This document contains no calculations or measurements, only machine-learned estimates of what each named method would give. Some random noise has been added.

For Ag on Ge's site next to interstitial F in diamond-cubic Ge (Fd-3m), the estimated HSE06 Eb (positive if bound) for neutral pair from neutral constituents is 0.91 eV.
With estimated r²SCAN, the energy of segregation (dopant at the optimal interface site minus dopant in the semiconductor) for the tungsten interstitial at the plane of contact between YNi (relaxed from COD 2106095) and Si(100) (remark: an idealized interface) is -2.4 eV.
Based on estimated r²SCAN, the segregation energy per dopant atom for the zirconium interstitial placed at the amorphous TixSi1−xO2 (x = 0.8)-on-SiGe(100) interface (remark: an idealized interface; a learned potential made the glass) is estimated at -3.54 eV.
We consider the RhSi/Ge(110) heterointerface hosting a single gold interstitial (remark: an idealized interface), for which the estimated r²SCAN interface segregation energy is about -1.88 eV.
Turning to the In(101)/Mo2N(100) stack with 6.0e14 atoms/cm² of manganese between the layers (remark: this method has passed no lab check, and failed one on pairs that react), the estimated r2SCAN+rVV10 relaxed work of separation amounts to about 2.6 J/m².
Within estimated HSE06, the stepwise interstitial binding energy for a monovacancy with two N substituted in its first shell in diamond cubic Si (Fd-3m, cubic) with the Li_i defect attached (remark: all defects neutral) comes to 2.4 eV.
With estimated r2SCAN+rVV10, the relaxed film-substrate work of separation for TiN(001) on Ta2C(01-11) with 6.7e14 atoms/cm² of carbon where the two meet (remark: this method has passed no lab check, and failed one on pairs that react) is 1.5 J/m².
The predicted binding energy (positive if they attract) (between neutral defects) for the C-Ta pair (C<sub>O</sub>–Ta<sub>Hf</sub>) in monoclinic hafnium(IV) oxide, using estimated HSE06, is 3.52 eV.
Turning to C on O's site next to Se on O's site in monoclinic HfO2 (P21/c), the estimated HSE06 complex binding energy (energy cost of separating the pair) for neutral pair from neutral constituents amounts to 1.6 eV.
The estimated HSE06 number for the defect-pair binding energy (all species neutral, positive for attraction) of substitutional cadmium on the Te site adjacent to the Sb_Te substitutional defect in monolayer MoTe2 is about 0.68 eV.
In this work, the complex binding energy (neutral defects, positive = bound) for a Fe_Al-Fe_i pair in wurtzite AlN (P6_3mc, No. 186) at the estimated HSE06 level is 1.7 eV.
